This document contains no calculations or measurements, only machine-learned estimates of what each named method would give. Some random noise has been added.

For the complex formed by substitutional Br on the As site and substitutional Sb on the In site in CuAu-I ordered In0.5Ga0.5As (ordered alloy), the association energy (positive means attraction) for neutral pair from neutral constituents at the estimated HSE06 hybrid DFT level of theory is 0.9 eV.
Property: relaxed work of separation; system: Pd (001) on rutile-structured SnO2 (101) with carbon at 3.7 atoms per nm² where the two meet (remark: not checked against measurements); estimated r2SCAN meta-GGA value: 0.9 J/m^2.
As for the complex formed by a H atom occupying an O lattice site and W in an interstitial position in o-HfO2 (Pca2_1), the Eb (neutral pair from neutral constituents, positive means attraction) with estimated HSE06 hybrid DFT comes out at 2.8 eV.
If estimated r2SCAN meta-GGA is used for TiSb on Si (100) with one cobalt atom in an interstitial position at the interface (remark: an idealized interface), the resulting dopant segregation energy is about -2.5 eV.
The estimated HSE06 hybrid DFT prediction for the pair binding energy (neutral pair from neutral constituents, positive if bound) of a Co–O defect pair (Co_i–O_P) in InP is 1.1 eV.
The relaxed film-substrate work of separation for Ta-terminated 211 MAX-structured Ta2AlC (0001) coated with Pb (111), with an amount of chlorine equivalent to 1.14 ML at the boundary (remark: this method has passed no lab check, and failed one on pairs that react), according to estimated r2SCAN+rVV10, is 0.38 J/m^2.
Method: estimated HSE06 hybrid DFT; property: stepwise interstitial binding energy; structure: an interstitial boron atom added to the CV complex in diamond-cubic germanium (Fd-3m) (remark: all defects neutral); value: 5.3 eV.
In the case of the Pt_i defect at the junction of Zn and Si (110) (remark: an idealized interface), the bulk-to-interface segregation energy from estimated r2SCAN meta-GGA is -2.3 eV.
Estimated full dissociation energy (cost of separating the cluster into a vacancy and individual dopants, all neutral) for a vacancy whose nearest neighbours include two Be and one N in Si (estimated HSE06 hybrid DFT): about 5.29 eV.
According to estimated HSE06 hybrid DFT, the complex binding energy (neutral defects, energy released on pairing) for a defect pair of Si-site Ta and O-site Se in hafnon (HfO$_{4}$Si) equals 0.2 eV.
The estimated HSE06 hybrid DFT binding energy E_b (neutral defects, positive = bound) for the Zr_Si-Cl_Si complex in diamond cubic Si is 2.1 eV.
The table lists the estimated r2SCAN+rVV10 relaxed film-substrate work of separation for the Sb (0001)/delafossite-structured PdCoO2 (01-12) stack with 8.3e14 atoms/cm² of boron between the layers (remark: this method has passed no lab check, and failed one on pairs that react) as about 0.4 J/m^2.
In the case of the Ni-Mn pair (Ni<sub>i</sub>–Mn<sub>Si</sub>) in zinc-blende Si<sub>0.5</sub>Ge<sub>0.5</sub> (F-43m, ordered mixed crystal), the binding energy (positive if they attract) (between neutral defects) from estimated HSE06 hybrid DFT is 1.6 eV.
The estimated HSE06 hybrid DFT data give the E_b (positive = bound) for neutral defects for the Zr-Ni pair (Zr(B)–Ni(i)) in zinc blende BAs as about 1.63 eV.
According to estimated HSE06 hybrid DFT, the E$_{bind}$ (neutral pair from neutral constituents, isolated defects minus complex) for the sulfur-gallium pair (S$_{\mathrm{Se}}$–Ga$_{\mathrm{W}}$) in 2H-tungsten(IV) selenide equals about 0.0 eV.
The estimated HSE06 hybrid DFT data give the binding energy (positive if they attract) (between neutral defects) for a vacancy of Al next to Mn on Al's site in α-Al2O3 (R-3c) as 2.2 eV.
The entry for the a-La0.6Sc0.4O1.5/SiGe (100) heterointerface hosting beryllium substituting for Si (remark: an idealized interface; a learned potential made the glass) records the estimated r2SCAN meta-GGA segregation energy per atom (most stable interface position minus a position inside the semiconductor) as about -0.7 eV.
